These calculated values have been blurred a little, so none is exact.

Using approximate DFT (r2SCAN), we find that the work of adhesion Wad for rigid separation for Nb₃La on top of Al₂O₃ (remark: a learned potential made the glass) is about 2.40 J/m².
According to approximate DFT (r2SCAN), the work of adhesion Wad for rigid separation for crystalline Ti on amorphous HfO2 with 2 O/nm² between them (remark: a learned potential made the glass) equals about 4.7 J/m².
With exchange and correlation described by approximate r2SCAN+rVV10, the work of adhesion W_adh for rigid separation for 1L-MoSi₂N₄ in contact with Au (100) is 0.5 J/m².
[approximate DFT (r2SCAN)] The work of adhesion Wad for rigid separation for crystalline Mg on top of Al₂O₃ (remark: a learned potential made the glass) is 1.1 J/m².
For Bi₃Ir on top of HfO₂ (remark: a learned potential made the glass), approximate DFT (r2SCAN) gives the work of adhesion Wad for rigid separation as 0.0 J/m².
The approximate DFT (r2SCAN) data give the work of adhesion Wad for rigid separation for W₃Zr on top of HfSiO₄ (remark: a learned potential made the glass) as 2.3 J/m².
With approximate DFT (r2SCAN), the work of adhesion Wad for rigid separation for Ir₃Zr on top of SiO₂ (remark: a learned potential made the glass) is about 1.73 J/m².
Using approximate r2SCAN+rVV10, we find that the work of adhesion W_adh for rigid separation for 1L-Bi₂Te₃ in contact with V (100) (remark: the sheet didn't stay whole) is 3.6 J/m².
